Estimates, from a fitted model

For each compound: ML-estimated lattice parameter a [Å]; ML-estimated modulus of compression [gigapascals]
BaCuSb (P63/mmc) is 4.605 49
tetragonal BaLa0.94Ni0.06FeCuO5.49 (P4/mmm) is 3.941 120
cubic lithium lutetium selenide (LiLuSe2) (Fd-3m) is 4.474 47
cubic Cs2SnBr4.08Cl1.92 (Fm-3m) is 10.44 11
cubic cesium sodium scandium fluoride (Cs2NaScF6) (Fm-3m) is 8.68 36
hexagonal gadolinium tin boride (GdSn3B2) (P6/mmm) is 5.224 90
cubic bismuth copper manganese oxide (BiCu0.7Mn6.3O12) (Im-3) is 8.52 170
hexagonal cerium cobalt arsenide (CeCoAs) (P63/mmc) is 4.152 90
cubic cobalt europium phosphide (Co4EuP12) (Im-3) is 8.21 150
Eu2SnGe2O7 (P-421m) is 8.41 73
ScCl2 (P63/mmc) is 3.624 23
hexagonal palladium rhodium strontium phosphide (PdRh0.75Sr0.25P) (P-62m) is 8.01 160
cubic nickel chromium aluminum oxide (NiCr1.6Al0.4O4) (Fd-3m) is 8.65 210
cubic Gd-Rh-Pd compound GdRh4Pd (F-43m) is 6.33 190
cubic Zr-Cr compound Zr0.88Cr2.12 (Fd-3m) is 8.03 140
LuNi4Mg (F-43m) is 6.95 140